Estimates, from a fitted model

For each compound: ML-estimated static dielectric constant; ML-estimated bulk modulus [gigapascals]; ML-estimated volume per atom [Å³]
Ca₄ErBi₃O₁₀ 20.2 67 15.78
Zr3Sn2(PbO3)5 213 116 14.16
Pb₀.₅₈Sn₀.₄₂Se 273 52 28.1
orthorhombic EuLiAs (Pnma) 17.1 42.4 22.9
K₃B₂F₉ 4.86 17.0 14.29
Be2SbP3 11.9 82 17.70
CsNd₀.₄Tb₀.₆Nb₂O₇ 48.1 89 15.34
AlMnO₃ 12.5 205 9.51
HSeClO₃ 5.0 11.7 16.15
NaBiGeO₄ 15.3 50.1 14.63
EuFCl 8.6 56 19.51
Sr₃Ta₂CoO₉ 26.4 157 12.78
BaMgSi₂S₆ 10.0 36.6 23.1
RbV₃Cd₃N₁₁ 13.5 69 15.03
Be(NO₃)₂ 3.60 16.6 12.24
Rb2Al2N2O7 4.97 33.2 16.64